Machine-learning estimates for possibly hypothetical materials

Cs<sub>2</sub>Li<sub>2</sub>TiS<sub>4</sub> [R3m] was studied in ML-DFT-HSE06, where its predicted bandgap equals 3.50 eV.
Within ML-DFT-r2SCAN, the (10-10) surface of YCrO3 [P63cm] is found to have a surface energy per unit area of 1.39 J/m².
Within ML-DFT-r2SCAN, ZrTa4ReSe6S6 [P6_3/mmc] is found to have a predicted bandgap of 0.00 eV.
Within ML-r²SCAN+D4, CuGa(CN)<sub>4</sub> [P-43m] is found to have a K<sub>0</sub> of 42.0 GPa.
Bi<sub>7</sub>RhGe<sub>8</sub>O<sub>28</sub> [P1] was studied in ML-DFT-r2SCAN, where its K<sub>0</sub> equals 64 GPa.
The (1 0 2) surface of V<sub>5</sub>SnC<sub>2</sub> [I4/mcm] was studied in ML-DFT-r2SCAN, where its workfunction equals 4.12 eV.
Within ML-DFT-r2SCAN, a dilute Co solute in indium metal [I4/mmm] is found to have a solution energy relative to the elemental solute of 1.48 eV.
ScAu on ZnO(0001) was studied in ML-DFT-r2SCAN, where its interfacial energy per unit area (γ<sub>int</sub>) equals -4.13 J/m².
CaNi<sub>6</sub>Si<sub>4</sub> [P-6m2] was studied in ML-DFT-r2SCAN, where its resistivity ρ at 300 K equals 23.9 micro-ohm cm.
KPH2S2 [C2/c] was studied in ML-DFT-r2SCAN, where its predicted bandgap equals 3.43 eV.
Within ML-DFT-r2SCAN, ScPd2Ga on Si(001), with segregated Mo is found to have an interfacial energy per unit area (γ<sub>int</sub>) of 0.64 J/m².
Within ML-HSE06 + spin-orbit coupling, the In<sub>0.5</sub>Al<sub>0.5</sub>As<sub>0.375</sub>P<sub>0.625</sub>/Al<sub>x</sub>Ga<sub>1−x</sub>P (x = 0.875) interface, coherently strained to (001)-oriented GaAs (remark: this method failed a lab check) is found to have a conduction band offset (Al<sub>0.875</sub>Ga<sub>0.125</sub>P relative to In<sub>0.5</sub>Al<sub>0.5</sub>As<sub>0.375</sub>P<sub>0.625</sub>) of -0.46 eV.
Within an ML model of a learned potential, amorphous La42Si29Al29 oxide is found to have a mass density (ρ) of 4.39 g/cm³.
Within ML-HSE06 + spin-orbit coupling, the In<sub>x</sub>Al<sub>1−x</sub>P (x = 0.875)/In<sub>0.75</sub>Al<sub>0.25</sub>As<sub>0.25</sub>P<sub>0.75</sub> interface, coherently strained to (001)-oriented AlAs<sub>0.0625</sub>Sb<sub>0.9375</sub> (remark: this method failed a lab check) is found to have a conduction band offset (In<sub>0.75</sub>Al<sub>0.25</sub>As<sub>0.25</sub>P<sub>0.75</sub> relative to In<sub>0.875</sub>Al<sub>0.125</sub>P) of 0.05 eV.
The (311) surface of HfAuSi [C2/m] was studied in ML-DFT-r2SCAN, where its surface energy per unit area equals 1.40 J/m².
Within ML-DFT-r2SCAN, Hf<sub>2</sub>VAl [P4/mmm] is found to have a K<sub>0</sub> of 114 GPa.
Within ML-DFT-r2SCAN, a-B–Te–Si–O (17 at.% B, 14.5 at.% Te, 4.7 at.% Si and 63.8 at.% O) (remark: a learned potential made the glass) is found to have a static dielectric constant of 9.9.
Within ML-DFT-r2SCAN, a Cr<sub>3</sub>Rh/Al<sub>2</sub>O<sub>3</sub> stack, with 4.5 interfacial O atoms per nm² (remark: a learned potential made the glass; this method failed a lab check) is found to have an EWF of 4.83 eV.
Ti<sub>6</sub>Ir<sub>2</sub>N [C2/m] was studied in ML-DFT-r2SCAN, where its shear modulus of elasticity equals 80 GPa.
Within ML-DFT-r2SCAN, SrCaAlSbO<sub>5</sub> [P-1] is found to have an effective mass of electrons of 0.96 m₀.
Within ML-DFT-r2SCAN, Ba4FeIrO8 [Cmmm] is found to have an E<sub>f</sub> of -2.33 eV per atom.
Within ML-r²SCAN+rVV10, the (1 1 0) surface of Hf<sub>3</sub>Mg [P4<sub>2</sub>/n] is found to have a workfunction of 3.63 eV.
Within ML-DFT-r2SCAN, Gd2CCl [R-3m] is found to have a predicted bandgap of 0.00 eV.
Within ML-DFT-r2SCAN, La6Ta2Co3N5 [Cmcm] is found to have a plasma energy of 1.89 eV.
A dilute Ge solute in alpha-aluminium was studied in ML-DFT-r2SCAN, where its solution energy relative to the elemental solute equals 0.68 eV.
Sb(0001) on TiO2(101) (anatase structure) was studied in ML-r²SCAN+rVV10 with HSE06 band edges, where its n-SBH equals 0.30 eV.
Nitrogen replacing sulfur (NS) in BaCu<sub>2</sub>GeS<sub>4</sub> [P3<sub>1</sub>21] (at the chemical potential limit most favorable to the defect) was studied in ML-r²SCAN with HSE06 band edges (remark: further charges may be stable), where its formation energy for E<sub>F</sub> in the middle of the band gap equals 2.38 eV.
Within ML-r²SCAN+rVV10, L21 Co<sub>2</sub>FeGa(100) deposited on cubic BaS(100), fit 2 (remark: this method failed a lab check) is found to have a W<sub>sep</sub> of 1.12 J/m².
Within ML-r²SCAN+rVV10, Cs<sub>2</sub>InSe<sub>2</sub>I [I-4m2] is found to have a hole mass of 1.72 m₀.
The (1 1 0) surface of K<sub>3</sub>MnGa<sub>2</sub>BS<sub>7</sub> [Cc] was studied in ML-r²SCAN+rVV10, where its VBM depth below vacuum equals 4.22 eV.
Within ML-DFT-r2SCAN, the (1 0 0) surface of TiAuAl<sub>2</sub> [P4/mmm] is found to have a surface energy per unit area of 1.79 J/m².
Within ML-HSE06 on a learned potential's paths, interstitial calcium diffusion in Sr<sub>2</sub>CaWN<sub>4</sub> [Fddd] (ion charge: 2, path: the easiest) is found to have a migration energy of 0.67 eV.